Output of a DFT surrogate (not calculations).

Calculations on Y2Al3Ga2CuGe2 (F222) with ML-r²SCAN yield a solar absorptance at zero transmittance of 38 %.